the orthorhombic C1 La10 Mo1 Re2 Si6 (101) surface (Cmcm) was studied in ML-r2SCAN, where its work function equals 2.8 eV.
Within ML-r2SCAN, the triclinic P10 Th2 Ti5 U2 (-111) surface (P-1) is found to have a work function of 4.0 eV.
Within ML-r2SCAN, the tetragonal Ni2 Zn1 (103) surface (I4/mmm) is found to have a work function of 4.8 eV.
the hexagonal Al1 Pd1 Zn2 (10-10) surface (P6_3/mmc) was studied in ML-r2SCAN, where its work function equals 4.4 eV.
the tetragonal Ag1 Mg3 Sc4 (103) surface (P4/mmm) was studied in ML-r2SCAN, where its work function equals 3.7 eV.
the orthorhombic C3 Hf2 Ta1 (010) surface (Pnma) was studied in ML-r2SCAN, where its work function equals 3.4 eV.
the rhombohedral Co1 Fe1 (01-15) surface (R-3m) was studied in ML-r2SCAN, where its work function equals 4.5 eV.
Within ML-r²SCAN+U+rVV10, the (11-20) surface of MnIO2 (R-3m) is found to have a work function of 4.9 eV.